Estimated by a model fitted to DFT

Crystal; Theory; Remark; Result
B2 HoHg (110)/rock-salt NbN (100); estimated r2SCAN+rVV10; -; work of separation (WoS) 2.26 J/m^2
tetragonal CuAu (101)/tetragonal WB (112); estimated r2SCAN+rVV10; -; work of separation (WoS) 3.03 J/m^2
cubic In2O3 (110)/wolframite-type ZnWO4 (110); estimated r2SCAN+rVV10; -; work of separation (WoS) 1.59 J/m^2
Rh (111) on top of rock salt-structured NbC (110); estimated r2SCAN+rVV10; this method has passed no lab check, and failed one on pairs that react; interfacial cleavage energy 4.91 J/m^2
tetragonal FeGa3 (101)/rhombohedral Bi2Se3 (0001); estimated r2SCAN+rVV10; -; work of separation (WoS) 0.86 J/m^2
cubic V3Sn (111)/B2 NdZn (100); estimated r2SCAN+rVV10; -; work of separation (WoS) 3.13 J/m^2
cubic ZrB12 (111)/rhombohedral Ni3C (01-12); estimated r2SCAN+rVV10; -; work of separation (WoS) 4.92 J/m^2
tetragonal Ti3Ge (110)/body-centered cubic Ra (110); estimated r2SCAN+rVV10; -; work of separation (WoS) 1.36 J/m^2